Estimates for ideal, clean interfaces

ML-r²SCAN+rVV10 gives R-3m SrSn2As2(0001) on Fm-3m Al(111) a work per unit area to separate the interface into two free surfaces of 0.68 J/m2. ML-r²SCAN+rVV10 gives Im-3m W(110) on Pbcn FeAl3Si2(100) a work per unit area to separate the interface into two free surfaces of 3.92 J/m2. ML-r²SCAN+rVV10 gives RbSmS₂(101̄4) with a WTe₂(001) overlayer (remark: this method failed a lab check: work of separation) a work per unit area to separate the interface into two free surfaces of 0.29 J/m2. ML-r²SCAN+rVV10 gives InGaSb₂(100) [zincblende (110)] with a TaC(100) overlayer (remark: this method failed a lab check: work of separation) a work per unit area to separate the interface into two free surfaces of 0.8 J/m2. ML-r²SCAN+rVV10 gives the Sn(100)/Re-ended ReB₂(0001) interface (remark: this method has passed no lab check, and failed one on pairs that react) a reversible work per unit area to separate the interface into two free surfaces of 3.11 J/m2. ML-r²SCAN+rVV10 gives Fd-3m LuRh2(100) on P-3m1 ZrS2(0001) (remark: this method failed a lab check: work of separation) a work per unit area to separate the interface into two free surfaces of 1.71 J/m2. ML-r²SCAN+rVV10 predicts that Ti₅Al₂C₃(0001) with a TaAs₂(101̄) overlayer has a work per unit area to separate the interface into two free surfaces of 3.38 J/m2. ML-r²SCAN+rVV10 gives P6/mmm TaB2(10-12) on P63/mmc Ru(10-10) a work per unit area to separate the interface into two free surfaces of 4.69 J/m2. ML-r²SCAN+rVV10 predicts that KN₃(112) with a Ru(101̄0) overlayer (remark: this method failed a lab check: work of separation) has a work per unit area to separate the interface into two free surfaces of 1 J/m2. ML-r²SCAN+rVV10 predicts that Imm2 Cu2SnTe3(010) on P42/mnm Ti2N(210) has a work per unit area to separate the interface into two free surfaces of 2.07 J/m2. ML-r²SCAN+rVV10 predicts that BaCu₂Se₂(100) with a hexagonal Co(0001) overlayer (remark: this method failed a lab check: work of separation) has a work per unit area to separate the interface into two free surfaces of 2.13 J/m2. ML-r²SCAN+rVV10 gives Co₂Si(001) with a CuAu(001) overlayer a work per unit area to separate the interface into two free surfaces of 3.44 J/m2. ML-r²SCAN+rVV10 gives Ni(111) with a Na(100) overlayer a work per unit area to separate the interface into two free surfaces of 1.4 J/m2. ML-r²SCAN+rVV10 predicts that HgF₂(111) with a TaB(010) overlayer (remark: this method failed a lab check: work of separation) has a work per unit area to separate the interface into two free surfaces of 4.13 J/m2. ML-r²SCAN+rVV10 gives Pm-3m ThTe(110) on Fm-3m TaN(100) a work per unit area to separate the interface into two free surfaces of 1.67 J/m2. ML-r²SCAN+rVV10 gives P63/mmc Ru(0001) on Fm-3m SnTe(111) (remark: this method failed a lab check: work of separation) a work per unit area to separate the interface into two free surfaces of 1.33 J/m2. ML-r²SCAN+rVV10 gives Tb(101̄1) with a MoP(101̄1) overlayer a work per unit area to separate the interface into two free surfaces of 3.45 J/m2. ML-r²SCAN+rVV10 predicts that Sb₂Te₂Se(0001) with a zinc-blende BN(100) overlayer has a work per unit area to separate the interface into two free surfaces of 0.43 J/m2. ML-r²SCAN+rVV10 gives IrO₂(100) with a Mo₂GaC(101̄0) overlayer a work per unit area to separate the interface into two free surfaces of 2.91 J/m2. ML-r²SCAN+rVV10 predicts that the TiAl(101)/LaB₆(111) interface (remark: this method has passed no lab check, and failed one on pairs that react) has a reversible work per unit area to separate the interface into two free surfaces of 2.81 J/m2. ML-r²SCAN+rVV10 predicts that LiB₃O₅(100) with a TiSi(110) overlayer (remark: this method failed a lab check: work of separation) has a work per unit area to separate the interface into two free surfaces of 1.05 J/m2. ML-r²SCAN+rVV10 gives Sm(0001) with a V₂AlC(0001) overlayer a work per unit area to separate the interface into two free surfaces of 3.54 J/m2. ML-r²SCAN+rVV10 gives CeO₂(111) with a PtSn(101̄0) overlayer (remark: this method failed a lab check: work of separation) a work per unit area to separate the interface into two free surfaces of 0.88 J/m2. ML-r²SCAN+rVV10 predicts that InGaP₂(100) [zincblende (110)] with an InP(110) overlayer has a work per unit area to separate the interface into two free surfaces of 1.85 J/m2. ML-r²SCAN+rVV10 predicts that t-HfO₂(001) with a La₂SiO₅(100) overlayer has a work per unit area to separate the interface into two free surfaces of 1.56 J/m2. ML-r²SCAN+rVV10 gives BaSiN₂(010) with a CuBSe₂(101) overlayer a work per unit area to separate the interface into two free surfaces of 0.57 J/m2. ML-r²SCAN+rVV10 gives Pm-3m VRh3(111) on P42/mnm IrO2(101) a work per unit area to separate the interface into two free surfaces of 3.82 J/m2. ML-r²SCAN+rVV10 gives PtTe(0001) with a Nb₃Al₂C(110) overlayer a work per unit area to separate the interface into two free surfaces of 1.59 J/m2. ML-r²SCAN+rVV10 predicts that SrMg₂Sb₂(0001) with a RhTe(101̄0) overlayer (remark: this method failed a lab check: work of separation) has a work per unit area to separate the interface into two free surfaces of 0.58 J/m2. ML-r²SCAN+rVV10 predicts that Nb₅N₆(101̄2) with a Ti₅Se₄(110) overlayer has a work per unit area to separate the interface into two free surfaces of 1.71 J/m2. ML-r²SCAN+rVV10 predicts that the Ga(010)/LaOBr(001) interface (remark: this method failed a lab check: a work of adhesion's change between two substrates) has a reversible work per unit area to separate the interface into two free surfaces of 0.33 J/m2. ML-r²SCAN+rVV10 gives Sb₂Te₂Se(0001) with a hexagonal YSi₂(101̄1) overlayer (remark: this method failed a lab check: work of separation) a work per unit area to separate the interface into two free surfaces of 0.42 J/m2.